1. amorphous W51Au40Fe9: ML-DFT (r2SCAN) (remark: a learned potential made the glass) energy of formation ΔE_f 0.3 eV atom⁻¹
2. Mo(110) on YB6(111) (calcium hexaboride structure): ML-r2SCAN+rVV10 (remark: this method failed a lab check) interfacial work of separation 3.4 J/m^2
3. TiPt7Si2 (I4/mmm, No. 139): ML-DFT (r2SCAN) bulk modulus K 238 GPa
4. H2SnCl6 (R-3, No. 148), (0001) facet: ML-r2SCAN+rVV10 ionization energy 8.1 eV